Surrogate-model predictions

Within ML-estimated r2SCAN+rVV10, Be(10-11) (P6₃/mmc)/KH(100) (Fm-3m) (remark: this method failed a lab check: work of separation) is found to have a work of separation per unit area of 0.5 J/m².